Properties predicted by machine learning for real and hypothetical materials.

With ML-DFT-r2SCAN, we obtain for a-SiO₂/a-HfO₂ (oxide layer: 50% Ba + 50% Nd) (remark: a learned potential made the glass; this method failed a lab check; the HfO2 is largely crystalline) a V_t shift of -1.039 V.
With ML-r²SCAN+rVV10, we obtain for InP(110)/Ba₂ZnN₂(001) (remark: this method failed a lab check) an interface separation energy of 0.64 J/m^2.
Calculations on a BaO(100)/SrS(100) heterostructure with ML-r²SCAN+rVV10 with HSE06 band edges yield a VBO (BaO relative to SrS) of -0.14 eV.
Calculations on ZrYP₂ (space group R3̄m) with ML-r²SCAN+rVV10 yield a shear modulus of 77 GPa.
With ML-r²SCAN with HSE06 band edges, we obtain for N on O's site in MgSO4·H2O (space group C2/c) (remark: further charges may be stable) a transition level ε(0/-) measured from the VBM of 2.69 eV.
With ML-DFT-r2SCAN, we obtain for BaSrAg2Ge4 (space group Pm) an estimated E_gap of 0.00 eV.
Calculations on lanthanum replacing strontium (La_Sr) in strontium orthogermanate (space group P2₁/c) (optimal growth conditions for forming the defect) with ML-r²SCAN with HSE06 band edges (remark: further charges may be stable) yield a formation energy with the Fermi level at midgap of -0.56 eV.
Calculations on Cu₃Ba₂O₂Se₂ (space group I4/mmm) with ML-DFT-HSE06 yield an estimated E_gap of 0.00 eV.
Calculations on amorphous Si37Ge36Se27 with ML-r²SCAN+rVV10 (remark: a learned potential made the glass) yield a ρ of 4.07 g/cm3.
With an ML model of a learned potential, we obtain for amorphous Ga₂O₃–Nb₂O₅ (83 mol% Ga₂O₃, 17 mol% Nb₂O₅) a ρ of 4.47 g/cm3.
With ML-r²SCAN+rVV10, we obtain for amorphous HfO₂–ZrO₂–TiO₂–GeO₂ (34 mol% HfO₂, 25 mol% ZrO₂, 21 mol% TiO₂, 20 mol% GeO₂) (remark: a learned potential made the glass) an E of 121 GPa.
Calculations on La₄SiTeSe₂ (space group P2/m) with ML-r²SCAN+rVV10 yield an estimated E_gap of 0.00 eV.
With ML-r²SCAN+rVV10, we obtain for amorphous In₁₃Ge₅₁Te₃₀Se₆ (at.%) (remark: a learned potential made the glass) an energy of formation ΔE_f of -0.01 eV atom⁻¹.
Calculations on amorphous Ga₁₀Ge₁₈As₁₈Se₅₄ (at.%) with ML-r²SCAN+rVV10 (remark: a learned potential made the glass) yield an energy of formation ΔE_f of -0.22 eV atom⁻¹.
With ML-r²SCAN+rVV10 with HSE06 band edges, we obtain for the sulfur self-interstitial (Sᵢ) in CuInTlGd₂LiS₇ (space group Ima2) (optimal growth conditions for forming the defect) (remark: further charges may be stable) a formation energy with the Fermi level at midgap of 1.24 eV.
With ML-DFT-r2SCAN, we obtain for Ce₃B₄Pt₃ (space group P6₃mc) a formation enthalpy of -0.85 eV atom⁻¹.